These calculated values have been blurred a little, so none is exact

## InGaZnO4 (P2/m), W on In's site next to a vacancy of Ga, an ordered alloy
approximate HSE results
remark: W_In–v_Ga can rearrange into a lower defect; W_In(+3) may not be converged; v_Ga(-2) can rearrange into a lower defect; v_Ga can rearrange into a lower defect
binding energy (positive if they attract) (W_In(+3) + v_Ga(-2) → W_In–v_Ga(+1)): 2.36 eV

## diamond (C), (Ge_C + Ge_C) complex
approximate HSE results
binding energy (positive if they attract) (Ge_C(0) + Ge_C(0) + h⁺ → Ge_C–Ge_C(+1)): -2.15 eV

## 2H-WSe2, (Nb_W + N_Se) complex
approximate HSE results
binding energy (positive if they attract) (between neutral defects): 0.1 eV

## wurtzite GaN (P63mc, hexagonal), (Ge_Ga + Al_Ga) complex
approximate HSE results
binding energy (positive if they attract) (Al_Ga(0) + Ge_Ga(+1) → Al_Ga–Ge_Ga(+1)): 0 eV

## 2H-AlN, (H_i + Zn_Al) complex
approximate HSE results
binding energy (positive if they attract) (Zn_Al(-1) + H_i(-1) → Zn_Al–H_i(-2)): -0.83 eV

## BN (F-43m), vacancy of B next to a vacancy of N
approximate HSE results
remark: v_N can rearrange into a lower defect
binding energy (positive if they attract) (v_B(-2) + v_N(+1) → v_B–v_N(-1)): 3.37 eV

## 4H-SiC, (Mg_Si + Be_Si) complex
approximate HSE results
remark: Be_Si–Mg_Si(-4) may not be converged
binding energy (positive if they attract) (Fermi level at the conduction band's bottom): -1.63 eV

## α-Al2O3 (R-3c), Si on Al's site next to a vacancy of Al
approximate HSE results
remark: Si_Al–v_Al(-4) may not be converged; Si_Al–v_Al can rearrange into a lower defect; v_Al can rearrange into a lower defect
binding energy (positive if they attract) (Si_Al(-1) + v_Al(-3) → Si_Al–v_Al(-4)): -0.76 eV

## monoclinic ZrO2 (P21/c), Si on Zr's site next to interstitial F
approximate HSE results
remark: Si_Zr–F_i can rearrange into a lower defect; F_i can rearrange into a lower defect
binding energy (positive if they attract) (Si_Zr(0) + F_i(-1) → Si_Zr–F_i(-1)): 1.03 eV

## antiferrodistortive SrTiO3, (Nb_Ti + F_O) complex
approximate HSE results
remark: sensitive to the host's soft mode; the perfect host can distort, which the reference lacks
binding energy (positive if they attract) (F_O(+1) + Nb_Ti(+1) → F_O–Nb_Ti(+2)): -0.59 eV

## rock-salt MgO, (Al_Mg + Al_Mg) complex
approximate HSE results
binding energy (positive if they attract) (between neutral defects): -0.09 eV

## low quartz (SiO2), (N_O + Ge_Si) complex
approximate HSE results
binding energy (positive if they attract) (Ge_Si(0) + N_O(+1) → Ge_Si–N_O(+1)): -0.11 eV

## c-Si, (S_Si + N_Si) complex
approximate HSE results
binding energy (positive if they attract) (between neutral defects): 2.65 eV

## β-Ga2O3 (C2/m, monoclinic), (Va_O + Va_O) complex
approximate HSE results
binding energy (positive if they attract) (v_O(0) + v_O(+2) → v_O–v_O(+2)): 0.23 eV

## quartz-type GeO2, (P_Ge + F_O) complex
approximate HSE results
remark: F_O–P_Ge(0) has rearranged away from the named sites
binding energy (positive if they attract) (between neutral defects): 2.1 eV

## monoclinic HfO2 (P21/c, monoclinic), (W_Hf + Ba_Hf) complex
approximate HSE results
binding energy (positive if they attract) (Ba_Hf(-1) + W_Hf(+2) → Ba_Hf–W_Hf(+1)): 0.99 eV

## c-In2O3, (Ge_In + C_O) complex
approximate HSE results
remark: the host may rearrange around C_O–Ge_In(+7); C_O–Ge_In(+7) may not be converged; C_O(+6) may not be converged
binding energy (positive if they attract) (C_O(+6) + Ge_In(+1) → C_O–Ge_In(+7)): -1.45 eV

## cubic Sc2O3 (Ia-3, cubic), (Zr_Sc + Al_Sc) complex
approximate HSE results
binding energy (positive if they attract) (Al_Sc(0) + Zr_Sc(-1) → Al_Sc–Zr_Sc(-1)): 0.12 eV

## ZB InP, (Va_In + Se_P) complex
approximate HSE results
remark: Se_P–v_In can rearrange into a lower defect; v_In can rearrange into a lower defect
binding energy (positive if they attract) (Se_P(+1) + v_In(-1) → Se_P–v_In(0)): 0.87 eV

## zinc-blende GaAs (F-43m), S on As's site next to Zn on Ga's site
approximate HSE results
binding energy (positive if they attract) (S_As(+1) + Zn_Ga(-1) → S_As–Zn_Ga(0)): 0.75 eV

## HfZrO4 (Pc), C on O's site next to a vacancy of O, an ordered alloy
approximate HSE results
binding energy (positive if they attract) (C_O(0) + v_O(+2) → C_O–v_O(+2)): 1.75 eV

## bromellite (BeO), (H_i + B_Be) complex
approximate HSE results
binding energy (positive if they attract) (between neutral defects): 4.37 eV

## HfSiO4 (I41/amd, tetragonal), (Ti_Hf + P_Si) complex
approximate HSE results
binding energy (positive if they attract) (P_Si(+1) + Ti_Hf(-1) → P_Si–Ti_Hf(0)): 0.12 eV

## cubic Y2O3 (Ia-3), Si on Y's site next to interstitial H
approximate HSE results
binding energy (positive if they attract) (between neutral defects): 3.27 eV

## wurtzite ZnO (P63mc, hexagonal), (H_i + Si_Zn) complex
approximate HSE results
binding energy (positive if they attract) (Si_Zn(+2) + H_i(+1) → Si_Zn–H_i(+3)): -0.84 eV

## zinc-blende CdTe, (Va_Te + Na_Cd) complex
approximate HSE results
binding energy (positive if they attract) (between neutral defects): 1.68 eV